- rubidium tetrafluoroaluminate (001) with a titanium trisulfide (001) overlayer: ML-r2SCAN+rVV10 (remark: this method failed a lab check) work of separation W_sep 0.18 J/m^2
- Nb2AlC on Ge(111): ML-r2SCAN with HSE06 band edges (remark: this method failed a lab check) n-type Schottky barrier height 0.48 eV
- Sc3InHf2S10 (I4_1/amd): ML-r2SCAN and r2SCAN+rVV10 ε(0) 16.9
- Mg11Si10Hg2As22 (R3m): ML-r2SCANh E_form -0.37 eV per atom
- Ga30As32In5Se33 glass: ML-r2SCAN+rVV10 (remark: a learned potential made the glass) mass density 5.01 g cm⁻³
- Mg2SiO4 (magnesium orthosilicate) (I4/mmm), Va_O[0] center, O-rich regime: ML-r2SCAN formation energy 6.52 eV
- La3DyV8O20 (Pm): ML-r2SCAN+U E_form -3.00 eV per atom
- ZrRu on Si(001): ML-r2SCAN with HSE06 band edges (remark: this method failed a lab check) n-type Schottky barrier height 0.31 eV
- CuAlN2 (Imm2): ML-r2SCAN estimated band-gap energy 0.00 eV
- MoPt2Si3 on CdSe(000-1): ML-r2SCAN with HSE06 band edges (remark: this method failed a lab check) n-type Schottky barrier height 0.16 eV
- Ta4AlGaAs2C (P2/m): ML-r2SCAN E_form -0.50 eV per atom
- Pnma HfSi(110) on Pnnm RuAs2(010): ML-r2SCAN+rVV10 with HSE06 band edges (remark: this method failed a lab check) n-type Schottky barrier height 0.02 eV